Machine-learning estimates, not calculations

monoclinic HfO2, nearest-neighbour pair of the Mo_Hf substitutional defect and interstitial O; ML-predicted HSE06 (remark: shallow levels aren't counted); (0/-1) level measured from the valence band maximum: 3.1 eV